Machine-learning estimates, not calculations

Calculations on Mo(110) in contact with rock salt-structured NaCl(001) with ML-estimated r2SCAN+rVV10 (remark: this method failed a lab check: a work of adhesion's change between two substrates) yield a work of separation of 0.46 J/m².
Calculations on CsCl-type HoHg(111)/α-Al(111) with ML-estimated r2SCAN+rVV10 yield a work of separation of 2.11 J/m².
With ML-estimated r2SCAN+rVV10, we obtain for Pm-3m NbO(110) on Cmcm NbB(001) a work of separation of 3.36 J/m².
Calculations on Be(0001) on TaN-ended Ta2N(10−11) (ε-Fe2N structure) with ML-estimated r2SCAN+rVV10 (remark: this method has passed no lab check, and failed one on pairs that react) yield a work of separation of 2.66 J/m².